Note: every value here is a machine-learned estimate of the named method's result; none was calculated or measured. Some random noise has been added.

The ML-estimated HSE06 data give the pair binding energy for a complex of the Li_i defect and an extra C atom between lattice sites at nearest-neighbour separation in zinc-blende ZnTe (remark: all defects neutral) as 1.5 eV.
Using ML-estimated r2SCAN, we find that the segregation energy for an extra Cu atom between lattice sites in the interfacial region of Yb/Si(111) (remark: an idealized interface) is about -2.1 eV.
When a pair of adjacent defects in rutile SnO2 comprising one C atom in an interstitial position and one P atom in place of a host Sn atom (remark: all defects neutral) is treated with ML-estimated HSE06, the defect-pair binding energy is 3.6 eV.
For N on a host lattice site at the interface between IrGe and SiGe(110) (remark: an idealized interface), the segregation energy (minimum dopant energy over interface sites minus its energy within the semiconductor) expected from ML-estimated r2SCAN is -1.2 eV.
The ML-estimated r2SCAN energy of segregation (dopant at the optimal interface site minus dopant in the semiconductor) for substitutional Be at the Ge(111) face beneath a layer of C49-TiSi2 (C49) (remark: an idealized interface) is about -0.76 eV.
Applied to the Rh/Si(001) interface with a substitutional Mg atom (remark: an idealized interface), ML-estimated r2SCAN gives the solute segregation energy (energy with the dopant at its preferred interface site less that with it in the semiconductor) as about -2.3 eV.
The neutral-pair binding energy for Sc2O3 (Ia-3) with the N interstitial sitting right next to one Zn atom in an interstitial position, according to ML-estimated HSE06, is about 4.9 eV.
Using ML-estimated HSE06, we find that the binding energy (drop in energy from two distant neutral defects to one neutral pair) for the Sc_i defect adjacent to interstitial Co in 4H-SiC is 1.46 eV.
Question: For rock salt-type ZrN(110) covered first with 0.12 ML of C and then with Ni(111) (remark: this method has passed no lab check, and failed one on pairs that react), what is the relaxed separation work in ML-estimated r2SCAN+rVV10? Answer: 3.6 J/m².
